Learned estimates of DFT results.

ThCoBC [P4/nmm] by ML-r²SCAN → T_lum (film thickness 10 nm) 22.6 %
monoclinic Ba₃LuNb₃O₁₂ [No. 12] by ML-r2SCAN + spin-orbit coupling → magnitude of the valence-band spin splitting 0.00 meV
I-42d AgInS2(110) on R-3m KErS2(10-14) by ML-r2SCAN+rVV10 → minimum distance across the interface d_min 2.52 Å
monoclinic Sr₃Ga₂Ge₂ [No. 12] by ML-r²SCAN → energy of the lowest-lying plasmon 11.9 eV